Surrogate-model predictions

## cubic CdSe(100)/cubic CsPbBr₃(100) junction
ML-r²SCAN+rVV10 results
work of separation: 0.59 J m-2

## tetragonal GeO₂(110)/SrGeTeO₆(0001) junction
ML-r²SCAN+rVV10 results
work of separation: 0.56 J m-2